A fitted model's guesses for possibly hypothetical materials:

ML-HSE06+SOC run on In0.25Ga0.75As/In0.3125Al0.375Ga0.3125Sb on In0.625Ga0.375As(001) (remark: this method failed a lab check) finished: valence band offset ΔEv (positive if lower in In0.3125Al0.375Ga0.3125Sb) = -0.63 eV
ML-HSE06+SOC run on interface of GaAs1−xSbx (x = 0.25) with In0.4375Ga0.5625As0.5625P0.4375 on a (001) GaAs substrate (remark: this method failed a lab check) finished: valence band offset ΔEv (positive if lower in In0.4375Ga0.5625As0.5625P0.4375) = 0.47 eV
ML-HSE06+SOC run on Ge/AlAs0.5P0.5 on AlAs0.9375P0.0625(001) (remark: this method failed a lab check) finished: valence band offset ΔEv (positive if lower in AlAs0.5P0.5) = 1.39 eV
ML-HSE06+SOC run on interface of Ge with Si0.625Ge0.3125Sn0.0625 on a (001) GaAs substrate (remark: this method failed a lab check) finished: valence band offset ΔEv (positive if lower in Si0.625Ge0.3125Sn0.0625) = 0.38 eV